Properties predicted by machine learning for possibly hypothetical materials (not simulated directly)

We ran ML-r²SCAN on Y2PdCu (P4/mmm) and found that its mean sound speed is 2.43 km/s.
We ran ML-r2SCAN+rVV10 on δ-aluminium hydroxide and found that its mean sound speed is 5.85 km/s.
When Zn3Si2Ag3Pt4 (P3m1) is calculated with ML-r²SCAN, the mean sound speed is 1.94 km/s.
We ran ML-r2SCAN+U on Be3Co4Si3O12Se (P-43n) and found that its mean sound speed is 4.29 km/s.
We ran ML-r2SCAN+rVV10 on the strontium tin selenide SrSnSe3 (P-1) and found that its mean sound speed is 1.73 km/s.
We ran ML-r2SCAN+U on the niobium vanadium oxide NbV4O10 (Cm) and found that its mean sound speed is 4.37 km/s.
When KGa7O10(OH)2 (C2/c) is calculated with ML-r²SCAN, the mean sound speed is 3.66 km/s.
We ran ML-r²SCAN on the rubidium cerium magnesium nitride Rb3Ce5MgN9 (P2/m) and found that its mean sound speed is 2.86 km/s.
We ran ML-r2SCAN+rVV10 on the lithium copper platinum selenide LiCu3Pt4Se10 (P4/mmm) and found that its mean sound speed is 2.15 km/s.
We ran ML-r²SCAN on the chromium iron platinum carbide CrFe2PtC (P4/mmm) and found that its mean sound speed is 3.21 km/s.
We ran ML-r²SCAN on HfTi2Al3VAu3 (C2/m) and found that its mean sound speed is 2.86 km/s.
We ran ML-r²SCAN on C2AS (Ca2Al2SiO7) (Cc) and found that its mean sound speed is 4.60 km/s.
We ran ML-r²SCAN on the Cu-Ag-Zn compound Cu2AgZn3 (P4/mmm) and found that its mean sound speed is 2.21 km/s.
When Ba5CuSn4 (P4/mmm) is calculated with ML-r²SCAN, the mean sound speed is 1.95 km/s.
We ran ML-r2SCAN+rVV10 on Si2Ni3GeTe8O4 (C2/m) and found that its mean sound speed is 1.93 km/s.
When the samarium iron antimonide SmFeSb (Pnma) is calculated with ML-r²SCAN, the mean sound speed is 2.60 km/s.
We ran ML-r2SCAN+U on Co3O5F (P2_1) and found that its mean sound speed is 4.92 km/s.
When sodium magnesium phosphate (NaMgPO4) (P2_1/c) is calculated with ML-r²SCAN, the mean sound speed is 3.78 km/s.
When Co2P5O15 (Pm) is calculated with ML-r2SCAN+U, the mean sound speed is 3.72 km/s.
We ran ML-r²SCAN on Ba4N12Au (R-3) and found that its mean sound speed is 2.19 km/s.
When GaSnO3F (P-1) is calculated with ML-r²SCAN, the mean sound speed is 3.81 km/s.
When Cd3BeS4 (P-43m) is calculated with ML-r2SCAN+rVV10, the mean sound speed is 2.59 km/s.
When ordered Ba0.5Ca0.5Mg5 (Pmmm) is calculated with ML-r²SCAN, the mean sound speed is 3.49 km/s.
When MgTa4In5 (P4/mmm) is calculated with ML-r²SCAN, the mean sound speed is 2.44 km/s.